In2AsP(110) with a Ta overlayer
functional: ML-r2SCAN meta-GGA
areal energy density of the interface: -0.19 J/m²

a-Al0.5B0.29Na0.17La0.04O1.33
functional: ML-r2SCAN+rVV10
remark: a learned potential made the glass
dens.: 2.75 g/cm³

TmAgGe in P6_3mc
functional: ML-r2SCAN meta-GGA
electron-phonon resistivity at 300 K: 41.1 μΩ cm

Ga0.875In0.125As/Si, (110) orientation, at the in-plane lattice constant of GaAs
functional: ML-HSE06 + spin-orbit coupling
remark: this method failed a lab check
VBO (In0.125Ga0.875As − Si): 0.15 eV